Machine-learning estimates, not calculations

| crystal | symmetry | case | theory | result |
|---|---|---|---|---|
| zinc-blende gallium monophosphide | - | interstitial lithium next to a zirconium substitutional on gallium | surrogate HSE06 | binding energy E$_{b}$ for Fermi level at the valence band maximum (positive means attraction) -0.23 eV |
| β-Ga2O3 | C2/m | As on O's site next to B on Ga's site | surrogate HSE06 | binding energy E$_{b}$ for Fermi level at the host's own trapped hole's level (positive means attraction) 1.69 eV |